According to ML-r2SCAN, monoclinic BaGeO₆S (P2₁/c) has an ε(0) of 9.2. At the ML-r2SCAN level, amorphous Zn35Ga35In30 oxide (remark: a learned potential made the glass) shows a low-frequency dielectric constant of 13.5. According to ML-r²SCAN+rVV10, a (010)-oriented surface of orthorhombic As₃I₅In₂Zn₄ (Cmm2) has a surface energy per unit area of 0.26 J/m^2. According to ML-HSE06, Mg4OF6 (P42/nmc) has a predicted energy band gap of 7.34 eV. According to an ML model of a dielectric-dependent hybrid + spin-orbit coupling, the junction between PbTi₀.₅Zr₀.₅O₃ and SrSnO₃, pseudomorphic on KTaO₃(001) (remark: this method failed a lab check) has a band offset CBM(SrSnO₃) − CBM(PbZr₀.₅Ti₀.₅O₃) of -0.24 eV. At the ML-r2SCAN level, cubic Co₄MgS₈Zn (F4̄3m) shows an average LTC at 300 K excluding isotope scattering, from r2SCAN Boltzmann transport calculations of 21.6 W/m·K. At the ML-r²SCAN+U+rVV10 level, monoclinic BrIMn (P2₁/c) shows a hole effective mass m_h* of 1.69 mₑ. At the ML-r2SCAN level, the interface between largely disordered Zr₃Ir and a-ZrO₂ (remark: a learned potential made the glass) shows a work of adhesion W_ad for rigid separation of 4.37 J/m^2. At the ML-r²SCANh level, monoclinic GeO₄₀Se₇Sn₈ (C2) shows a predicted energy band gap of 3.76 eV. According to ML-r2SCAN, WP₂ in contact with GaN (0001) has a specific interface energy γ_i of 1.97 J/m^2. According to ML-r²SCAN+rVV10, the 1L-MoS₂/WSi₂ (110) interface has a work of adhesion W_adh for rigid separation of 0.95 J/m^2. According to ML-RPBE, the (100) surface of LaMnO4 (I41/amd) has a RPBE ΔE_ads(*H) of -0.55 eV.